All values below are estimates from a machine-learned model of what the named method would give, not calculations or measurements. Some random noise has been added.

ML-estimated DFT-HSE06 | the gold–oxygen complex (Au$_\text{i}$–O$_\text{Si}$) in zinc-blende GeSi (an ordered alloy) | binding energy (positive if they attract) (between neutral defects) | 2.1 eV
The entry for substitutional Hf on the Mo site and a vacancy on the Se sublattice side by side in monolayer MoSe2 records the ML-estimated DFT-HSE06 neutral-pair binding energy (positive when the pair is more stable than its separate neutral parts) as 1.5 eV.
Using ML-estimated DFT-r2SCAN, we find that the interface segregation energy (referenced to the dopant inside the semiconductor, negative if the best interface site attracts it) for Al at an interstitial site at the interface between LaC2 and Si(001) (remark: an idealized interface) is -1.7 eV.
Next is a vacancy decorated with one Ga and one Si on adjacent substitutional sites in diamond-cubic Ge (Fd-3m) (remark: all defects neutral), where ML-estimated DFT-HSE06 puts the total binding energy at 0.3 eV.
